Approximate values: calculated results with some random noise added.

The approximate HSE06 + spin-orbit coupling data give the VBO (InP − In0.6875Ga0.3125As0.375P0.625) for the junction between InP and In0.6875Ga0.3125As0.375P0.625, strained to InP (110) as about -0.44 eV.
For a system consisting of vacancy-assisted diffusion of substitutional Hf on Ga sites in zincblende gallium phosphide (q = -2), the approximate HSE06 E_m (3D) is 2.3 eV.
According to approximate HSE06, the E_c − ε(0/-) for the complex formed by the C vacancy and a P atom occupying a Si lattice site in 4H-silicon carbide (#186) equals about 0.66 eV.
Approximate r2SCAN+rVV10 with HSE06 band edges predicts the CBO (ZrNCl − In2Se3-oct) for the ZrNCl/In2Se3-oct vdW heterojunction to be 0.9 eV.
Method: approximate HSE06; property: pair binding energy (neutral pair from neutral constituents, energy released on pairing); structure: the complex formed by the O interstitial and a B substitutional in diamond cubic silicon (#227); value: 0.53 eV.
For the pair binding energy (La_{Zr} (q = 0) + La_{Zr} (q = 0) → (La_{Zr}-La_{Zr}) (q = 0), energy released on pairing) of the complex formed by a La atom occupying a Zr lattice site and a La atom occupying a Zr lattice site in ordered Hf0.5Zr0.5O2 (#7, an ordered alloy) (remark: La_Zr–La_Zr(0) has rearranged away from the named sites; the host may rearrange around La_Zr–La_Zr(0)), approximate PBE0 yields about 1.00 eV.
With the approximate r2SCAN with HSE06 band edges functional, the n-type Schottky barrier for BP (001) contacted by Lu (remark: this method failed a lab check: a barrier's change between two contacts on one III–V crystal; this method failed a lab check: a barrier's change between two nitrides or other such compounds on Si or Ge) works out to 0.38 eV.
The approximate HSE06 donor ionization energy (+/0) for the complex formed by a Zn atom occupying a Ga lattice site and a Si atom occupying a Ga lattice site in β-gallium oxide (#12) is 3.7 eV.
Note on migration of the Ar interstitial in bixbyite scandium oxide (q = 0): E_m (3D) with approximate HSE06 is about 2.4 eV.
